Estimated by a model fitted to DFT

formula; space group; system; method; remark; result
polar orthorhombic HfO2; -; nearest-neighbor pair of a Mn_i interstitial and an As_O substitution; ML-estimated HSE06; shallow levels aren't counted; ε(+4/+3) above the valence band maximum 1.86 eV
zircon, ZrSiO4; -; Ca_Si-Si_i pair; ML-HSE06; shallow levels aren't counted; transition level for -2/-3 relative to the VBM 6.41 eV
monoclinic Ga2O3; -; Si_O-Fe_i pair; ML-HSE06; shallow levels aren't counted; thermodynamic charge transition level (+1/0) from the valence band 2.88 eV
diamond cubic Si; Fd-3m; Ag_Si-Sb_Si complex; ML-estimated HSE06; shallow levels aren't counted; +1/0 thermodynamic level (from VBM) 0.35 eV
wurtzite ZnO; P63mc; single Fe interstitial with the Co_i defect as its nearest neighbour; ML-HSE06; shallow levels aren't counted; ε(+2/+1) − E_V 2.02 eV
α-quartz SiO2; -; As on O's site next to Hf on Si's site; estimated HSE06; shallow levels aren't counted; +2/+1 level relative to the VBM 1.59 eV
h-BN; P63/mmc; Mg on B's site next to Ta on B's site; surrogate HSE06; shallow levels aren't counted; (+1/0) level measured from the valence band maximum 3.18 eV
cubic CaF2; -; Zn on Ca's site next to interstitial Cr; ML-HSE06; shallow levels aren't counted; (+3/+2) level measured from the valence band maximum 2.12 eV
zinc-blende GaAs; F-43m; Na on the Ga sublattice as a nearest neighbour of one In atom in place of a host Ga atom; estimated HSE06; shallow levels aren't counted; 0/-1 ionization level above the VBM 0.15 eV
2H-WSe2; -; O occupying one Se site paired with Si substituting for W at nearest-neighbour distance; ML-predicted HSE06; shallow levels aren't counted; thermodynamic charge transition level (-1/-2) from the valence band 0.76 eV
wurtzite AlN; P63mc; one Ge atom in place of a host Al atom paired with Al substituting for N at nearest-neighbour distance; ML-estimated HSE06; shallow levels aren't counted; -2/-3 level, VBM-referenced 5.37 eV
monoclinic ZrO2; -; complex of a Be_Zr substitution and Ti in place of one Zr atom; surrogate HSE06; shallow levels aren't counted; (+1/0) level measured from the valence band maximum 0.71 eV
sapphire (Al2O3); -; O interstitial beside C substituting for O; estimated HSE06; shallow levels aren't counted; thermodynamic -2/-4 level above the valence band 5.59 eV
germanium; -; carbon atom at an interstitial site beside gallium substituting for germanium; ML-predicted HSE06; shallow levels aren't counted; transition level above valence band (0/-1) 0.49 eV
4H-SiC; P63mc; Ti on the Si sublattice with Te on the C sublattice as its nearest neighbour; ML-HSE06; shallow levels aren't counted; transition level above valence band (+2/+1) 1.91 eV
quartz-type GeO2; -; V_O-C_i complex; estimated HSE06; shallow levels aren't counted; ε(+2/+1) above the valence band maximum 3 eV